Machine-learning estimates, not calculations

| Compound | Symmetry | System | Functional | Remark | Result |
|---|---|---|---|---|---|
| quartz (silicon dioxide) | P3₂21, trigonal | Al_Si-Liᵢ pair | estimated DFT-HSE06 | shallow levels aren't counted | transition level above valence band (+1/0) 0.31 eV |
| monoclinic zirconium dioxide | P2₁/c, monoclinic | In_Zr-Ta_Zr pair | estimated DFT-HSE06 | shallow levels aren't counted | transition level above valence band (+1/0) 0.4 eV |
| 4H-silicon carbide | - | F_C-Cᵢ pair | estimated DFT-HSE06 | - | binding energy (positive if they attract) (Fermi level at the conduction band's bottom) 4.42 eV |
| zinc telluride | F4̄3m, cubic | Si hopping between interstitial positions, zinc-blende, doubly positive | ML-estimated DFT-r2SCAN | - | migration barrier 0.7 eV |
| gallium(III) phosphide | F4̄3m, cubic | S hopping between interstitial positions, zinc-blende, doubly negative | estimated DFT-HSE06 | - | migration barrier 1.18 eV |
| InGaZnO4 | P2/m | Ti on Ga's site next to a vacancy of Zn, an ordered alloy | estimated DFT-HSE06 | - | binding energy (positive if they attract) (Fermi level at the conduction band's bottom) 0.98 eV |
| ZB gallium(III) arsenide | - | Na_Ga-Feᵢ pair | ML-DFT-HSE06 | - | binding energy (positive if they attract) (Fermi level at mid-gap) 0.93 eV |
| germania | P4₂/mnm, tetragonal | vanadium hopping between interstitial positions, rutile, net charge 0 | estimated DFT-r2SCAN | - | migration barrier 0.96 eV |
| HZO | Pc, monoclinic | Ta hopping between interstitial positions, ordered ferroelectric, net charge +5 | ML-predicted DFT-HSE06 | - | migration barrier 2.38 eV |
| stannous oxide | P4/nmm, tetragonal | Hf hopping between interstitial positions, tetragonal, net charge +4 | surrogate DFT-HSE06 | - | migration barrier 1.35 eV |
| monoclinic hafnia | P2₁/c, monoclinic | Ba_Hf-Mo_Hf pair | ML-predicted DFT-HSE06 | shallow levels aren't counted | transition level above valence band (+2/+1) 0.87 eV |
| aluminum arsenide | F4̄3m, cubic | C hopping between interstitial positions, zinc-blende, singly negative | ML-estimated DFT-HSE06 | - | migration barrier 1.08 eV |
| wurtzite AlN | P63mc | Se on N's site next to interstitial Be | surrogate DFT-HSE06 | - | binding energy (positive if they attract) (Se_N(+1) + Be_i(+2) → Se_N–Be_i(+3)) -1.04 eV |
| LAO | R3̄c, rhombohedral | Mo hopping between interstitial positions, rhombohedral, doubly positive | ML-DFT-HSE06 | - | migration barrier 1.62 eV |
| SiGe | F4̄3m, cubic | Au hopping between interstitial positions, ordered zinc-blende, net charge 0 | ML-predicted DFT-r2SCAN | - | migration barrier 0.56 eV |
| zinc blende ZnS | - | Mg_Zn-P_Zn pair | ML-predicted DFT-HSE06 | - | binding energy (positive if they attract) (Mg_Zn(0) + P_Zn(+1) → Mg_Zn–P_Zn(+1)) 0.22 eV |
| wurtzite zinc(II) oxide | P6₃mc, hexagonal | C_O-Niᵢ pair | ML-DFT-HSE06 | - | binding energy (positive if they attract) (between neutral defects) 1.77 eV |
| wurtzite gallium(III) nitride | P6₃mc, hexagonal | C_N-Hf_Ga pair | ML-predicted DFT-HSE06 | - | binding energy (positive if they attract) (C_N(-1) + Hf_Ga(+1) → C_N–Hf_Ga(0)) 0.5 eV |
| beta-silicon nitride | P6₃/m, hexagonal | S_N-Liᵢ pair | ML-estimated DFT-HSE06 | - | binding energy (positive if they attract) (S_N(-1) + Li_i(+1) → S_N–Li_i(0)) 1.58 eV |
| A-lanthana | - | Niᵢ-Oᵢ pair | surrogate DFT-HSE06 | shallow levels aren't counted | transition level above valence band (-2/-4) 5.24 eV |
| wurtzite beryllia | - | N_O-Si_Be pair | ML-estimated DFT-HSE06 | - | binding energy (positive if they attract) (between neutral defects) 4.9 eV |
| cadmium telluride | F4̄3m, cubic | Br hopping between interstitial positions, zinc-blende, singly positive | ML-predicted DFT-r2SCAN | - | migration barrier 0.62 eV |
| zinc blende gallium antimonide | - | As_Sb-Li_Ga pair | ML-estimated DFT-HSE06 | - | binding energy (positive if they attract) (As_Sb(0) + Li_Ga(-2) → As_Sb–Li_Ga(-2)) 0.22 eV |
| yttrium trifluoride | Pnma, orthorhombic | diffusion of F-site N via F vacancies, orthorhombic, singly negative | ML-DFT-r2SCAN | - | migration barrier 0.87 eV |
| monoclinic gallium(III) oxide | - | Ca_Ga-Re_Ga pair | surrogate DFT-HSE06 | - | binding energy (positive if they attract) (Ca_Ga(-1) + Re_Ga(+2) → Ca_Ga–Re_Ga(+1)) 0.93 eV |
| cubic indium(III) oxide | - | S_O-Liᵢ pair | estimated DFT-HSE06 | shallow levels aren't counted | transition level below conduction band (+5/+3) 2.07 eV |
| tetragonal rutile stannic oxide | - | Mg_Sn-Fᵢ pair | ML-predicted DFT-HSE06 | shallow levels aren't counted | transition level above valence band (-2/-3) 2.27 eV |
| h-boron nitride | - | Li_B-Liᵢ pair | ML-predicted DFT-HSE06 | shallow levels aren't counted | transition level above valence band (+1/0) 0.76 eV |
| alpha-germanium | - | B_Ge-Sb_Ge pair | ML-predicted DFT-HSE06 | - | binding energy (positive if they attract) (Fermi level at mid-gap) 0.34 eV |
| zircon-type hafnium orthosilicate | - | I_O-Vac_Hf pair | ML-DFT-HSE06 | shallow levels aren't counted | transition level above valence band (+1/-1) 1.92 eV |
| zircon (ZrSiO₄) | - | Fe_Zr-Vac_Zr pair | estimated DFT-HSE06 | - | binding energy (positive if they attract) (Fe_Zr(0) + v_Zr(+1) → Fe_Zr–v_Zr(+1)) 0.27 eV |
| rock salt magnesia | - | Zr_Mg-Mnᵢ pair | surrogate DFT-HSE06 | shallow levels aren't counted | transition level above valence band (0/-1) 6.18 eV |